| Crystal | Symmetry | Case | Theory | Remark | (0/1+) level relative to the valence band maximum [eV] |
|---|---|---|---|---|---|
| hexagonal MgO (magnesium oxide) | P63mc, hexagonal | oxygen vacancy | ML-r2SCAN meta-GGA | further charges may be stable | 3.20 |
| triclinic BiCd2O11V3 | P-1, triclinic | manganese incorporated on the vanadium sublattice | ML-r2SCAN with HSE06 band edges | further charges may be stable | 1.44 |